Estimates for ideal, clean interfaces

Formula; Functional; Remark; Result
Fm-3m Rh(111) on P-3m1 CaMg2Sb2(0001); ML-r²SCAN+rVV10; this method failed a lab check: work of separation; separation work 2.2 J/m^2
α-W(111)/fcc Pt(100); ML-r²SCAN+rVV10; -; separation work 5.8 J/m^2
Pm-3m VTc(110) on Pm-3m TbZn(111); ML-r²SCAN+rVV10; -; separation work 3.4 J/m^2
P63mc AlN(11-20) on R-3m MgB9N(0001); ML-r²SCAN+rVV10; -; separation work 2.4 J/m^2
cubic ScPd3(100)/trigonal ZrSe2(0001); ML-r²SCAN+rVV10; this method failed a lab check: work of separation; separation work 1.5 J/m^2
rhombohedral B6As(10-11)/orthorhombic Rh2S3(001); ML-r²SCAN+rVV10; -; separation work 3.1 J/m^2
Fm-3m Co2FeSi(110) on I4/mmm Dy2O2Te(103); ML-r²SCAN+rVV10; this method failed a lab check: work of separation; separation work 1.7 J/m^2
orthorhombic CaAg(010)/antifluorite Rh2P(111); ML-r²SCAN+rVV10; -; separation work 2.1 J/m^2
SiC(10−10) (4H type) with a K(110) overlayer; ML-r²SCAN+rVV10; this method failed its lab check; ideal work of separation (W_sep) 1.2 J/m^2
I4/mmm In(110) on R-3m KPrO2(10-14); ML-r²SCAN+rVV10; this method failed a lab check: work of separation; separation work 0.6 J/m^2
tetragonal TiAl(110)/orthorhombic Ru2Si(001); ML-r²SCAN+rVV10; -; separation work 4.1 J/m^2
tetragonal Ni3P(100)/MoSi2-type TaNi2(001); ML-r²SCAN+rVV10; -; separation work 4.6 J/m^2